{"formula": "W₃Zn₁₁Lu₂O₂₃", "sg": "C2/c, No. 15", "case": "Hᵢ", "xc": "ML-r²SCAN with HSE06 band edges", "remark": "further charges may be stable", "(+/0) level relative to the valence band maximum [eV]": 3.46}
{"formula": "GaHg₂CuTe₄", "sg": "I-42m, No. 121", "xc": "ML-r²SCAN+rVV10", "G [GPa]": 18.7}
{"formula": "Sn₂TiHf₃C₂", "sg": "P3m1, No. 156", "xc": "ML-r²SCAN", "formation energy [eV atom⁻¹]": -0.82}
{"formula": "Ba₂SiSe₄", "sg": "P2₁/c, No. 14", "case": "(001) surface plane", "xc": "ML-r²SCAN", "surface energy γ [J/m2]": 0.33}
{"formula": "Ti₄Cu₃YO₁₂", "sg": "R3m, No. 160", "xc": "ML-r²SCAN", "G [GPa]": 82}
{"formula": "SiSrZn₃", "sg": "Immm, No. 71", "xc": "ML-r²SCAN+rVV10", "plasma frequency [eV]": 4.48}
{"formula": "AlNiY₂O₆", "sg": "P2₁/c, No. 14", "xc": "ML-r²SCAN+U", "G [GPa]": 98}
{"formula": "K2AuAsO4", "sg": "P21/m", "xc": "ML-r²SCAN", "estimated E_gap [eV]": 2.03}
{"formula": "Ta₃Bi₇O₁₈", "sg": "C2/m, No. 12", "case": "evaluated at temperature T = 300 K", "xc": "ML-r²SCAN", "lattice thermal conductivity without isotope scattering [W m-1 K-1]": 1.44}
{"formula": "Rh₄MnHf₃", "sg": "R-3m, No. 166", "xc": "ML-r²SCAN", "formation energy [eV atom⁻¹]": -0.85}
{"formula": "PtTeS₄", "sg": "C2/m, No. 12", "case": "Ptᵢ, at the chemical potential limit most favorable to the defect", "xc": "ML-r²SCAN+rVV10 with HSE06 band edges", "remark": "further charges may be stable", "defect formation enthalpy with the Fermi energy at midgap [eV]": 1.45}
{"formula": "Y2CuInS4", "sg": "Cmcm", "case": "S on Cu's site, in the growth that favours it most", "xc": "ML-r²SCAN with HSE06 band edges", "remark": "further charges may be stable", "defect formation enthalpy with the Fermi energy at midgap [eV]": 1.70}
{"formula": "Ga₀.₁₃Ge₀.₁₃S₀.₇₄ glass", "xc": "an ML model of a learned potential", "mass density (ρ) [g/cm³]": 2.53}
{"formula": "Ac4BrCl3", "sg": "R-3m", "xc": "ML-r²SCAN+rVV10", "estimated E_gap [eV]": 0.00}
{"formula": "Hf₃ScN₄", "sg": "Cmmm, No. 65", "case": "(201) surface plane", "xc": "ML-r²SCAN+rVV10", "electron work function [eV]": 2.03}
{"formula": "VFeB", "sg": "P-62m", "case": "Fe and B on each other's sites, charge: 0", "xc": "ML-r²SCAN", "formation energy of a pair of neighbouring anti-site defects [eV]": 2.70}
{"formula": "MoPbGeO₅", "sg": "P2₁/c, No. 14", "case": "neutral Va_{O}, oxygen chemical potential at its upper limit", "xc": "ML-r²SCAN", "energy of formation [eV]": 3.40}
{"formula": "C₁₁H₁₃N₅O₄", "sg": "P2₁, No. 4", "case": "Cl_{O}", "xc": "ML-r²SCAN with HSE06 band edges", "remark": "further charges may be stable", "(+/0) level relative to the valence band maximum [eV]": 1.51}
{"formula": "monolayer GaS on Ag(110)", "xc": "ML-r²SCAN+rVV10", "work per unit area to rigidly separate the interface [J/m2]": 0.50}
{"formula": "HgYI₅", "sg": "Cmcm, No. 63", "xc": "ML-r²SCAN+rVV10", "G [GPa]": 6.9}
{"formula": "Si₀.₆₂Sr₀.₃₈O₁.₆₂ glass", "xc": "ML-r²SCAN", "remark": "a learned potential made the glass", "static relative permittivity": 7.8}
{"formula": "GaN(000-1)/PtSi interface", "xc": "ML-r²SCAN", "specific interface energy γ_i [J/m2]": 1.09}
{"formula": "Rb4Na2CdSnTe4S10", "sg": "C2/m", "xc": "ML-HSE", "remark": "without LO-TO splitting", "maximum zone-center phonon frequency (no LO-TO splitting) [cm-1]": 369}
{"formula": "Pb(001) deposited on Ti-terminated Ti₂SnC(0001) (211 MAX structure)", "xc": "ML-r²SCAN+rVV10", "remark": "this method failed a lab check", "interfacial work of separation [J/m2]": 2.67}